## Ca12FeSn3AsO19 (P21/c), O vacancy
ML-r2SCAN with HSE06 band edges results
remark: further charges may be stable
transition level above valence band (+1/0): 1.4 eV

## (01-12)-oriented Nb2VC3 surface (No. 164)
ML-DFT (r2SCAN) results
work function: 3.8 eV

## Ca4LuSc3Fe4O16 (No. 26), at 300 K
ML-r2SCAN+U results
isotopically pure lattice thermal conductivity: 2.9 W/(m K)

## non-crystalline F63Si37 (1.882 g/cc)
ML-DFT (r2SCAN) results
remark: a learned potential made the glass
static dielectric constant: 5.5

## GaAlP2 (No. 160), Si on the Ga site
ML-r2SCAN with HSE06 band edges results
remark: further charges may be stable
transition level above valence band (+1/0): 2.2 eV

## LiAu4InSn6 (No. 5), neutral vacant Li site, Li-rich
ML-DFT (r2SCAN) results
formation energy: 1.2 eV

## (001)-oriented CaSi2Sb surface (No. 129)
ML-DFT-PBEsol results
surface energy: 0.3 J/m2

## La4MgAl6Ga8Ir2 (No. 166)
ML-DFT (r2SCAN) results
shear modulus: 51 GPa

## Zr2CO (R-3m), (0001) surface
ML-DFT (r2SCAN) results
work function: 4.2 eV

## Cu2InAlTe4 (No. 121), Rh on the Al site
ML-r2SCAN+rVV10 with HSE06 band edges results
remark: further charges may be stable
transition level above valence band (0/-1): 0.6 eV

## Cu(111)/monolayer BiOCl
ML-r2SCAN+rVV10 results
unrelaxed work of separation: 0.4 J/m²

## C30H15ClN9 (P1)
ML-r2SCAN+rVV10 results
hole mass: 4 m_e

## (0001)-oriented NaGa15As15I surface (No. 156)
ML-DFT (r2SCAN) results
surface energy: 0.4 J/m2

## (100)-oriented LiCa2C3H surface (No. 127)
ML-DFT (r2SCAN) results
surface energy: 1.1 J/m2

## Cs4TeWO8 (No. 14)
ML-hybrid DFT (HSE06) results
predicted band gap: 4.6 eV

## AuCu on diamond(001)
ML-DFT (r2SCAN) results
interface energy: 4.6 J/m²

## F-43m AlP(110) on Ibam Ba2ZnSb2(110), fit 2
ML-r2SCAN+rVV10 with HSE06 band edges results
valence offset (film less substrate): -1.7 eV

## non-crystalline Ta0.48Ti0.25Si0.19Ge0.08O2.24
ML-DFT (r2SCAN) results
remark: a learned potential made the glass
static dielectric constant: 15

## Sr2CaNb4O8Te (P21/m)
ML-DFT-PBEsol results
bulk modulus: 118 GPa

## PtGe on AlN(0001)
ML-r2SCAN with HSE06 band edges results
remark: this method failed a lab check
electron barrier: 3.0 eV

## Pb3Mo on amorphous HfO2
ML-DFT (r2SCAN) results
remark: a learned potential made the glass
unrelaxed work of separation: 0.3 J/m²

## Si0.125Ge0.8125Sn0.0625/GaP on GaAs(110)
ML-HSE06 + spin-orbit coupling results
remark: this method failed a lab check
electron barrier from the first layer into the second: 0.2 eV

## Ti3Mo2Zr3Sb2 (No. 194)
ML-DFT (r2SCAN) results
shear modulus: 56 GPa

## P63/mmc ScTe(10-10) on Fm-3m ZrO2(111)
ML-r2SCAN+rVV10 with HSE06 band edges results
remark: this method failed a lab check
electron barrier: 0.4 eV

## Y2Zr4C3N3 (No. 11)
ML-DFT (r2SCAN) results
shear modulus: 161 GPa

## Hf3AlN(001) (Cmcm)/InGaAs2(100) (P-4m2) [zincblende (110)] interface
ML-r2SCAN+rVV10 results
remark: this method failed a lab check
work of separation: 2.1 J/m²

## In2AlBAs4 (I-4), (110) surface
ML-DFT (r2SCAN) results
surface energy: 0.7 J/m2

## HfSnO4 (C2/m)
ML-DFT (r2SCAN) results
shear modulus: 70 GPa

## Hf2Mo4ZnGeC4 (No. 187)
ML-DFT (r2SCAN) results
bulk modulus: 226 GPa

## (110)-oriented YCu4Au3 surface (No. 225)
ML-DFT (r2SCAN) results
work function: 4.1 eV

## (210)-oriented TaWGe surface (No. 216)
ML-DFT (r2SCAN) results
surface energy: 1.8 J/m2

## a-As25Ge6Sr69
ML-r2SCAN with HSE06's shift results
remark: a learned potential made the glass; this method failed a lab check
predicted Tauc gap: 1.7 eV